Values estimated by a neural network (not first-principles results):

Calculations on amorphous SiO2/HfO2 with an oxide layer of 50% B and 50% Th with ML-DFT (r2SCAN) (remark: a learned potential made the glass; this method failed a lab check; the HfO2 is largely crystalline) yield a Vth change of -0.330 V.